Calculated results with some random noise added

When the Ga_In-V_In complex in c-In2O3 is calculated with approximate HSE06 (remark: Ga_In–v_In(+2) can rearrange into a lower defect; the host may rearrange around Ga_In–v_In(+2); v_In(+2) can rearrange into a lower defect; the host may rearrange around v_In(+2)), the fixed-charge binding energy (q = +2) is 0.5 eV.

When As substituting for Si next to interstitial H in α-quartz SiO2 is calculated with approximate HSE06, the complex binding energy for total charge 0 is 3.25 eV.

We ran approximate HSE06 on P at a site normally held by Ge directly beside one As atom in place of a host Si atom in zinc-blende SiGe [F-43m] (an ordered alloy) (remark: As_Si–P_Ge(+2) can rearrange into a lower defect; As_Si–P_Ge can rearrange into a lower defect) and found that its thermodynamic charge transition level (+2/+1) from the valence band is 0.58 eV.

When substitutional F on the O sublattice beside a F atom occupying an O site in hafnon, HfSiO4 is calculated with approximate HSE06 (remark: F_O–F_O(0) has rearranged away from the named sites; the host may rearrange around F_O–F_O(0); the host may rearrange around F_O–F_O(-2)), the transition level above valence band (0/-2) is 6.36 eV.